Machine-learning estimates, not calculations

Q: What does ML-estimated HSE06 give for an extra Co atom between lattice sites paired with Ni substituting for Si at nearest-neighbour distance in zinc-blende SiGe (space group F-43m) (an ordered alloy)?
A: The complex binding energy, Ni_Si(-1) + Co_i(+1) → Ni_Si–Co_i(0) is 0.73 eV.

Task: estimate the ML-estimated HSE06 result for Ge substituting for Hf paired with substitutional Mg on the Hf sublattice in hafnon, HfSiO4.
Answer: complex binding energy for total charge -2 0.16 eV

Q: What does ML-predicted HSE06 give for Ti on Zn's site next to interstitial N in zinc-blende ZnTe?
A: The binding energy (Fermi level at the conduction band's bottom) is 0.29 eV.

Task: estimate the ML-estimated HSE06 result for a complex of Si substituting for O and interstitial C in cubic Y2O3 (space group Ia-3).
Answer: binding energy for all-neutral constituents 2.94 eV

Q: What does ML-estimated HSE06 give for the F_Si-P_Si complex in 3C-SiC?
A: The binding energy (positive if they attract) (Fermi level at the valence band's top) is -0.83 eV.

Q: What does ML-estimated HSE06 give for a nearest-neighbor pair of Sn on the Ga site and an Al atom occupying a Ga site in zinc-blende GaAs (space group F-43m)?
A: The energy gain upon Al_Ga(0) + Sn_Ga(+1) → Al_Ga–Sn_Ga(+1) is -0.01 eV.

Task: estimate the ML-HSE06 result for a complex of an As atom occupying an O site and a Nb_Hf substitution in monoclinic HfO2.
Answer: energy lowering upon pairing, As_O(-1) + Nb_Hf(+1) → As_O–Nb_Hf(0) 0.94 eV

Q: What does ML-predicted HSE06 give for the first-neighbour pair formed by the Mn interstitial and interstitial Cu in cubic BN?
A: The pair binding energy (Cu_i(+1) + Mn_i(+2) → Cu_i–Mn_i(+3)) is -0.7 eV.